Surrogate-model predictions

crystal & theory & remark & work of separation [J/m²] \\
\hline
Zr₅Si₃(0001) [P6₃/mcm]/V₂AlC(0001) [P6₃/mmc] stack & surrogate r2SCAN+rVV10 & - & 4.55 \\
NbRh₃(100) [Pm3̄m]/MoO₃(100) [Pnma] stack & surrogate r2SCAN+rVV10 & this method failed a lab check: work of separation & 2.17 \\